Machine-learning estimates, not calculations

formula, theory, ideal work of separation [J/m^2]
Fm-3m Co2FeAl (111) covered by P6422 TaSi2 (10-11), ML-predicted r2SCAN+rVV10, 4.9
P63/mmc Ti (0001) covered by Pm-3m LaZn (111), ML-predicted r2SCAN+rVV10, 2.7
P4/mmm Ba2Nb5O9(001) on Fm-3m Au(111), ML-predicted r2SCAN+rVV10, 1.6
Cmcm YGe3(010) on Fd-3m HfMo2(111), ML-predicted r2SCAN+rVV10, 4.6